Estimated by a model fitted to DFT

We ran estimated HSE06 hybrid DFT on I on Si's site next to interstitial Cu in diamond cubic Si (Fd-3m) (remark: shallow levels aren't counted) and found that its (+3/+2) triple donor level above the valence band is 0.02 eV. We ran ML-estimated HSE06 hybrid DFT on the Mn<sub>Hf</sub>–As<sub>Hf</sub> pair in monoclinic HfO<sub>2</sub> (P2<sub>1</sub>/c) (remark: shallow levels aren't counted) and found that its (+1/0) donor level above the valence band is 1.64 eV. We ran surrogate HSE06 hybrid DFT on the Si<sub>i</sub>–Al<sub>Si</sub> pair in alpha-quartz SiO<sub>2</sub> (P3<sub>2</sub>21) (remark: shallow levels aren't counted) and found that its (+2/+1) double donor level above the valence band is 0.17 eV. We ran estimated HSE06 hybrid DFT on the Va<sub>Si</sub>–Cr<sub>Si</sub> pair in 4H-SiC (remark: shallow levels aren't counted) and found that its (−1/−2) double acceptor level above the valence band is 2.13 eV.